Learned estimates of DFT results for possibly hypothetical materials

ML-r²SCAN + spin-orbit coupling run on lithium scandium hafnium sulfide (Li2Sc2HfS6) in C2/m, no. 12 finished: valence spin splitting coefficient α = 0.0000 eV Å
ML-r²SCAN + spin-orbit coupling run on CaGeSe6 in P-42_1m, no. 113 finished: valence spin splitting coefficient α = 0.1486 eV Å
ML-r²SCAN + spin-orbit coupling run on Cs2Tl6Tc3Br22 in Fm-3m finished: valence spin splitting coefficient α = 0.0000 eV Å
ML-r²SCAN + spin-orbit coupling run on Cs3I2Br in P-3m1, no. 164 finished: valence spin splitting coefficient α = 0.0000 eV Å
ML-r²SCAN + spin-orbit coupling run on barium strontium zirconium nitride (BaSrZr2N4) in R-3m, no. 166 finished: valence spin splitting coefficient α = 0.0000 eV Å
ML-r²SCAN + spin-orbit coupling run on beryllium zinc oxide (BeZnO3) in R-3, no. 148 finished: valence spin splitting coefficient α = 0.0000 eV Å
ML-r²SCAN + spin-orbit coupling run on rubidium sodium titanium telluride (Rb2Na2TiTe4) in R-3, no. 148 finished: valence spin splitting coefficient α = 0.0000 eV Å
ML-r²SCAN + spin-orbit coupling run on bismuth tungsten oxide (Bi6WO12) in R-3, no. 148 finished: valence spin splitting coefficient α = 0.0000 eV Å
ML-r²SCAN + spin-orbit coupling run on C4H8CaO10Sb2 in P2/c, no. 13 finished: valence spin splitting coefficient α = 0.0000 eV Å
ML-r²SCAN + spin-orbit coupling run on barium indium gallium oxide (Ba3InGa9O18) in P6_3/m, no. 176 finished: valence spin splitting coefficient α = 0.0000 eV Å
ML-r²SCAN + spin-orbit coupling run on rubidium calcium cadmium chloride (Rb2CaCdCl6) in Fm-3m, no. 225 finished: valence spin splitting coefficient α = 0.0000 eV Å
ML-r²SCAN + spin-orbit coupling run on AcTeBr in Pmmn, no. 59 finished: valence spin splitting coefficient α = 0.0000 eV Å
ML-r²SCAN + spin-orbit coupling run on barium yttrium scandium sulfide (Ba3YScS6) in R-3c, no. 167 finished: valence spin splitting coefficient α = 0.0000 eV Å
ML-r²SCAN + spin-orbit coupling run on lutetium rhodium fluoride (LuRhF6) in R-3, no. 148 finished: valence spin splitting coefficient α = 0.0000 eV Å
ML-r²SCAN + spin-orbit coupling run on Ra6H8Br2N5Cl3 in P-3m1, no. 164 finished: valence spin splitting coefficient α = 0.0000 eV Å
ML-r²SCAN + spin-orbit coupling run on BaCaV2Se7 in Pnma finished: valence spin splitting coefficient α = 0.0000 eV Å
ML-r²SCAN + spin-orbit coupling run on strontium silver yttrium oxide (Sr2AgYO4) in P-4, no. 81 finished: valence spin splitting coefficient α = 0.1152 eV Å
ML-r²SCAN + spin-orbit coupling run on calcium indium iridium oxide (Ca3InIrO6) in R-3c, no. 167 finished: valence spin splitting coefficient α = 0.0000 eV Å
ML-r²SCAN + spin-orbit coupling run on K2MgCdSnS5 in P21 finished: valence spin splitting coefficient α = 0.0785 eV Å
ML-r²SCAN + spin-orbit coupling run on Ho(SeO4)F in C2/m, no. 12 finished: valence spin splitting coefficient α = 0.0000 eV Å
ML-r²SCAN + spin-orbit coupling run on Ca6N3HCl2 in P-3m1, no. 164 finished: valence spin splitting coefficient α = 0.0000 eV Å
ML-r²SCAN + spin-orbit coupling run on NpC10O2N2H10Cl4 in P-1 finished: valence spin splitting coefficient α = 0.0000 eV Å
ML-r²SCAN + spin-orbit coupling run on SrB4O7 in Pmn2_1, no. 31 finished: valence spin splitting coefficient α = 0.0573 eV Å
ML-r²SCAN + spin-orbit coupling run on cesium beryllium gold chloride (Cs3BeAuCl7) in P-3m1, no. 164 finished: valence spin splitting coefficient α = 0.0000 eV Å
ML-r²SCAN + spin-orbit coupling run on lithium thallium scandium bromide (LiTl2ScBr6) in Fm-3m, no. 225 finished: valence spin splitting coefficient α = 0.0000 eV Å
ML-r²SCAN + spin-orbit coupling run on zinc gallium silver telluride (ZnGaAgTe3) in Fddd, no. 70 finished: valence spin splitting coefficient α = 0.0000 eV Å
ML-r²SCAN + spin-orbit coupling run on sodium aluminum arsenide (Na3AlAs2) in P-1, no. 2 finished: valence spin splitting coefficient α = 0.0000 eV Å
ML-r²SCAN + spin-orbit coupling run on lithium gold fluoride (Li3AuF6) in P2_1/c, no. 14 finished: valence spin splitting coefficient α = 0.0000 eV Å
ML-r²SCAN + spin-orbit coupling run on mercury gallium telluride (HgGa2Te4) in P-42m, no. 111 finished: valence spin splitting coefficient α = 0.1738 eV Å
ML-r²SCAN + spin-orbit coupling run on In2Sn2Ge3S8 in P2_1/c, no. 14 finished: valence spin splitting coefficient α = 0.0000 eV Å
ML-r²SCAN + spin-orbit coupling run on mercury indium protactinium iodide (HgIn2PaI6) in R3, no. 146 finished: valence spin splitting coefficient α = 0.1732 eV Å
ML-r²SCAN + spin-orbit coupling run on Rb2Pb(SiO3)2 in R-3m, no. 166 finished: valence spin splitting coefficient α = 0.0000 eV Å